A (101)-oriented surface of strontium dibromide (SrBr₂) (space group No. 140) was studied in ML-DFT (r2SCAN), where its surface energy equals 0.24 J/m2.

Within ML-r²SCAN with HSE06 band edges, Zr₅Ge₃ in contact with H-terminated diamond(111) (remark: this method failed a lab check) is found to have an electron barrier of 4.59 eV.

Within ML-hybrid DFT (HSE06), PbAuAsO4 (space group P-1) is found to have an estimated band gap of 2.71 eV.

Within ML-hybrid DFT (HSE06), CaBiNiTaS6 (space group Pc) is found to have an energy of formation of -1.02 eV/atom.

The (0001) surface of Ge2Bi2Se5 (space group P-3m1) was studied in ML-r²SCAN+D4, where its ionization energy equals 5.67 eV.

A (111)-oriented surface of ordered ScSn₁.₅Ge₁.₅Hg₃As₆P (space group No. 6) was studied in ML-DFT (PBEsol), where its surface energy equals 0.50 J/m2.

Cu_Ge in Ge₃Se₂Te (space group No. 156) was studied in ML-DD-RSH-CAM (remark: further charges may be stable), where its transition level above valence band (0/-1) equals 0.00 eV.

Mg_Al in ordered CuIn₀.₅Al₀.₅Te₂ (space group No. 121) was studied in ML-hybrid DFT (HSE06) (remark: further charges may be stable), where its transition level above valence band (0/-1) equals 0.05 eV.

Within ML-r²SCAN+rVV10, a Cd(101̄0) contact to 1L-MoS₂ is found to have a unrelaxed work of separation of 0.44 J/m².

A (101̄1)-oriented surface of Fe₂La₃Mn₆Si₄Zr₈ (space group No. 160) was studied in ML-DFT (r2SCAN), where its work function equals 3.14 eV.

Within ML-r²SCAN+rVV10 with HSE06 band edges, Mg(0001) deposited on LaOCl(001) is found to have an electron barrier of 1.26 eV.

A (011)-oriented surface of BeS₃ScTl (space group No. 24) (from the bulk band edges) was studied in ML-DFT (r2SCAN), where its ionization energy equals 5.53 eV.